Output of a DFT surrogate (not first-principles results)

Q: What does ML-r²SCAN shifted to the HSE06 gap give for GaCu₂PrCa₂O₇ (No. 46)?
A: The index of refraction along c at a wavelength of 589 nm is 2.39.

Q: What does ML-r²SCAN shifted to the HSE06 gap give for ZnTlFrNF₉ (No. 74)?
A: The index of refraction along c at a wavelength of 589 nm is 1.59.

Task: estimate the ML-r²SCAN+U shifted to the HSE06 gap result for TaFeO₄ (No. 33).
Answer: index of refraction along c at a wavelength of 589 nm 2.31

Q: What does ML-r²SCAN+rVV10 shifted to the HSE06 gap give for Zr₂Hf₂TeSe₇ (No. 12)?
A: The index of refraction along c at a wavelength of 589 nm is 3.84.

Task: estimate the ML-r²SCAN+U shifted to the HSE06 gap result for AgMnTlF₆ (No. 149).
Answer: index of refraction along c at a wavelength of 589 nm 1.83

Q: What does ML-r²SCAN shifted to the HSE06 gap + SOC give for Na2MnPbCl6 (R3)?
A: The index of refraction along c at a wavelength of 589 nm is 1.89.

Q: What does ML-r²SCAN+rVV10 shifted to the HSE06 gap give for TaHTeBr (No. 160)?
A: The index of refraction along c at a wavelength of 589 nm is 3.15.

Q: What does ML-r²SCAN shifted to the HSE06 gap give for WSc₁₆Bi₁₅O₄₈ (No. 146)?
A: The index of refraction along c at a wavelength of 589 nm is 2.36.

Task: estimate the ML-r²SCAN shifted to the HSE06 gap result for RuHgLi₂F₈ (No. 65).
Answer: index of refraction along c at a wavelength of 589 nm 1.70

Q: What does ML-r²SCAN+rVV10 shifted to the HSE06 gap give for Zn₂KCsSb₂ (No. 164)?
A: The index of refraction along c at a wavelength of 589 nm is 2.69.

Task: estimate the ML-r²SCAN+rVV10 shifted to the HSE06 gap result for Sr5Sb2OS (P4/mmm).
Answer: index of refraction along c at a wavelength of 589 nm 2.90

Task: estimate the ML-r²SCAN+rVV10 shifted to the HSE06 gap result for ZnNaKSiSe₄ (No. 38).
Answer: index of refraction along c at a wavelength of 589 nm 2.38